Machine-learning estimates for known or invented materials:

Task: estimate the ML-r²SCAN+rVV10 result for SeS (2L) (remark: this method failed a lab check).
Answer: separation energy per unit area 0.278 J/m^2

Task: estimate the ML-r2SCAN meta-GGA result for a (10-1) slab of Li3AgZn in #11.
Answer: vacuum work function 3.03 eV